Estimates for ideal, clean interfaces

With estimated r²SCAN+rVV10, we obtain for HfRu(110) (Pm3̄m)/Pt₂Si(100) (I4/mmm) a work of separation (WoS) of 4.13 J m⁻².
Calculations on Co₂MnSi(110) (Fm3̄m)/Ta₃B₂(100) (P4/mbm) with estimated r²SCAN+rVV10 yield a work of separation (WoS) of 4.26 J m⁻².